LiZn4NiPt12 (C2), (10-1) surface by ML-RPBE → adsorption energy of atomic sulfur at the GGA-RPBE level -1.5 eV
Mo₅Si₂ (Pmm2) by ML-r2SCAN+rVV10 → compression modulus 262 GPa
a-Si₁₇.₅Al₁₂.₁Ta₆.₁O₅₆.₆N₇.₇ by ML-HSE06 (remark: a learned potential made the glass) → estimated energy gap including band tails 4.2 eV
Os (0001)/BaO-terminated BaZrO₃ (001) interface by ML-r2SCAN+rVV10 with HSE06 band edges → n-type Schottky barrier height 2.4 eV